These calculated values have been blurred a little, so none is exact

When the Be–vacancy pair moving on the Ga sublattice in zinc-blende gallium antimonide (-4 charge state) is calculated with approximate DFT-r2SCAN (remark: The guest and the vacancy have formal charges of one sign, so they may repel, and be kept together only by the definition), the migration barrier (in all three dimensions) is 1.96 eV.